Estimates, from a fitted model

# ML-estimated lattice constant c [Å]; ML-estimated CTE [10⁻⁶/K]
Ta10Tl6N (space group P-31m), 6.60 9.2
Ti$_{5}$Ga$_{2}$C$_{3}$ (space group R-3m), 23.72 9.1
CuH$_{2}$Sr$_{2}$I$_{2}$ClO$_{2}$ (space group I4$_{1}$/acd), 15.75 20.5
Na$_{2}$Zn$_{2}$Ir$_{3}$O$_{9}$ (space group P6$_{3}$/m), 6.71 11.4
Y$_{9}$Sb$_{5}$O$_{5}$ (space group P4/n), 7.91 12.5
AlOF (space group P4/nmm), 5.46 7.2
AlTlS$_{2}$ (space group I-42d), 7.47 12.1
Rb$_{2}$FeAg$_{3}$S$_{4}$ (space group I4/mmm), 12.70 22.1
Rb$_{2}$Mg(SeO$_{3}$)$_{2}$ (space group R-3m), 14.49 27.7
AuCaS (space group P6$_{3}$/mmc), 9.37 16.7
CoNi$_{4}$Rh$_{5}$ (space group P4/mmm), 7.57 11.3
Ag9BiS6 (space group I4/m), 8.21 19.2
TiCo0.85Ni0.15O3 (space group R-3), 13.10 9.6
SrSiTeO$_{6}$ (space group P312), 5.29 8.2
Hf5Ga0.16Sn2.9Ge0.1 (space group P63/mcm), 6.02 10.4
MnB$_{2}$O$_{4}$ (space group I-42d), 7.45 6.0